Estimates for ideal, clean interfaces

We ran ML-r2SCAN+rVV10 on Ni(001)/C54-structured TiSi<sub>2</sub>(010) (remark: this method has passed no lab check, and failed one on pairs that react) and found that its work of separation is 4.9 J m⁻².
When an AuZn(110)/SrS(100) junction is calculated with ML-r2SCAN+rVV10 (remark: this method failed a lab check: work of separation), the work of separation is 0.8 J m⁻².
We ran ML-r2SCAN+rVV10 on a Fe<sub>3</sub>Al<sub>2</sub>Si<sub>4</sub>(010)/Sr<sub>3</sub>SiO(100) junction (remark: this method failed a lab check: work of separation) and found that its work of separation is 1.5 J m⁻².
We ran ML-r2SCAN+rVV10 on Ir(111)/BaO-terminated BaZrO<sub>3</sub>(001) (remark: this method failed a lab check: a work of adhesion's change between two substrates) and found that its work of separation is 0.9 J m⁻².